Neural-network predictions for known or invented materials.

monoclinic CaScZrN3 (P21/m, monoclinic) (at a temperature of 300 K) was studied in ML-r²SCAN, where its thermal diffusivity due to phonons equals 3.58 mm²/s.